Surrogate-model predictions

surrogate r²SCAN+rVV10 predicts that P4/nmm PrOCl(001) on R-3 CaSnO3(01-12) has a work of separation per unit area of 0.8 J m⁻².